Predictions of a model fitted to DFT for real and hypothetical materials (not first-principles results)

Crystal  Functional  Density ρ [g/cm^3]
amorphous Si65Sc21Pr14 oxynitride with 38% N  an ML model of a learned potential  3.55